amorphous La0.57Zr0.22Si0.21O1.715 by ML-r2SCAN with HSE06's shift (remark: a learned potential made the glass; this method failed a lab check) -> predicted Tauc-plot optical bandgap 5.46 eV
amorphous As8Sb12Se21Te59 by ML-r2SCAN with HSE06's shift (remark: a learned potential made the glass; this method failed a lab check) -> predicted Tauc-plot optical bandgap 0.65 eV
amorphous Ga3Ge9Te88 by ML-r2SCAN with HSE06's shift (remark: a learned potential made the glass; this method failed a lab check) -> predicted Tauc-plot optical bandgap 0.55 eV
amorphous Al0.55Si0.37Ta0.08O1.765 by ML-r2SCAN with HSE06's shift (remark: a learned potential made the glass; this method failed a lab check) -> predicted Tauc-plot optical bandgap 5.59 eV
amorphous YAlOxNy (Y:Al = 78:22, O:N = 93:7) by ML-r2SCAN with HSE06's shift (remark: a learned potential made the glass; this method failed a lab check) -> predicted Tauc-plot optical bandgap 4.27 eV
amorphous W0.33Zr0.26Ge0.21Zn0.2O2.13 by ML-r2SCAN with HSE06's shift (remark: a learned potential made the glass; this method failed a lab check) -> predicted Tauc-plot optical bandgap 4.31 eV
amorphous Ge0.47Si0.31Hf0.13K0.09O1.865 by ML-r2SCAN with HSE06's shift (remark: a learned potential made the glass; this method failed a lab check) -> predicted Tauc-plot optical bandgap 5.28 eV
amorphous SiGeYOxNy (Si:Ge:Y = 65:31:4, O:N = 55:45) by ML-r2SCAN with HSE06's shift (remark: a learned potential made the glass; this method failed a lab check) -> predicted Tauc-plot optical bandgap 4.33 eV
amorphous P51In49 oxide by ML-r2SCAN with HSE06's shift (remark: a learned potential made the glass; this method failed a lab check) -> predicted Tauc-plot optical bandgap 4.19 eV
amorphous Al5Ge17S35Te43 by ML-r2SCAN with HSE06's shift (remark: a learned potential made the glass; this method failed a lab check) -> predicted Tauc-plot optical bandgap 0.86 eV
glassy Hf$_{32}$Sr$_2$O$_{66}$ by ML-r2SCAN with HSE06's shift (remark: a learned potential made the glass; this method failed a lab check) -> predicted Tauc-plot optical bandgap 5.49 eV
amorphous Sn0.6Si0.22In0.13Ga0.05O1.91 by ML-r2SCAN with HSE06's shift (remark: a learned potential made the glass; this method failed a lab check) -> predicted Tauc-plot optical bandgap 2.76 eV
amorphous La0.42Al0.29Hf0.16Si0.13O1.645 by ML-r2SCAN with HSE06's shift (remark: a learned potential made the glass; this method failed a lab check) -> predicted Tauc-plot optical bandgap 5.83 eV
amorphous Ge15As8Se60S17 by ML-r2SCAN with HSE06's shift (remark: a learned potential made the glass; this method failed a lab check) -> predicted Tauc-plot optical bandgap 1.83 eV
amorphous P0.46Si0.31Ca0.13La0.1O2.05 by ML-r2SCAN with HSE06's shift (remark: a learned potential made the glass; this method failed a lab check) -> predicted Tauc-plot optical bandgap 6.93 eV
amorphous Si0.57Ge0.24Na0.19O1.715 by ML-r2SCAN with HSE06's shift (remark: a learned potential made the glass; this method failed a lab check) -> predicted Tauc-plot optical bandgap 5.41 eV